Estimates only: a machine-learned model predicted what each named method would give, and no value below is a calculation or measurement. Some random noise has been added.

The predicted work of separation for In (101) deposited over 1.10 ML of Al on Mo2C (111) (remark: not checked against measurements), using surrogate r2SCAN meta-GGA, is about 1.4 J/m2.
For an interstitial Nb atom located at the Si (001)/YSe (relaxed from COD 1538958) boundary (remark: an idealized interface), surrogate r2SCAN meta-GGA gives the best-site segregation energy (interface minus semiconductor interior) as about 0.0 eV.
If surrogate r2SCAN meta-GGA is used for a substitutional Ga atom at the plane of contact between YZn3 and Si (110) (remark: an idealized interface), the resulting segregation energy is about -0.5 eV.
Turning to the Sr (fcc)/Si (110) interface with substitutional Zn (remark: an idealized interface), the surrogate r2SCAN meta-GGA interface segregation energy (referenced to the dopant inside the semiconductor, negative if the best interface site attracts it) amounts to -1.9 eV.
Density functional theory with surrogate r²SCAN+rVV10 puts the film-substrate work of separation (including relaxation, with the impurity remaining on the surface where it is more stable) for a film of Cu3Au (111) on MgO (001) with 1.1e15 atoms/cm² of C at the interface (remark: this method failed a lab check: a work of adhesion's change between two substrates) at 0.33 J/m2.
The predicted E_b for neutral defects (positive if bound) for a Ta–Li defect pair (Taᵢ–Liᵢ) in zinc-blende Si₀.₅Ge₀.₅ (ordered alloy), using surrogate HSE06 hybrid DFT, is about 0.8 eV.
We consider the Se_Si substitutional defect placed at the Fe3Si (D03)-on-Si (111) interface (remark: an idealized interface), for which the surrogate r2SCAN meta-GGA bulk-to-interface segregation energy is -1.65 eV.
The surrogate HSE06 hybrid DFT data give the association energy for neutral pair from neutral constituents (energy cost of separating the pair) for the Ag-Sr pair (Ag_i–Sr_Si) in diamond cubic Si as 2.77 eV.
The surrogate r²SCAN+rVV10 prediction for the work of separation (relaxed, with the impurity staying on whichever surface gives the lower energy) of the Mo (110)/Hf-terminated SrHfO3 (101) interface with C at a dose of 1.1e15 cm^-2 (remark: this method failed a lab check: a work of adhesion's change between two substrates) is 1.5 J/m2.
Checked the surrogate HSE06 hybrid DFT binding energy of the complex (neutral pair from neutral constituents, positive means attraction) for the H_S-V_Zn associate in zinc-blende ZnS (F-43m, cubic) and got about 2.19 eV.
In surrogate HSE06 hybrid DFT, the binding energy (energy cost of separating the pair) for neutral pair from neutral constituents associated with Si on Mo's site next to interstitial Zn in 2H-MoS2 (P63/mmc) is about 1.4 eV.
Turning to a Ni–Pd defect pair (Ni_Ge–Pd_Si) in zinc-blende Si0.5Ge0.5 (F-43m, an ordered alloy), the surrogate HSE06 hybrid DFT binding energy (positive if they attract) (between neutral defects) amounts to 0.42 eV.
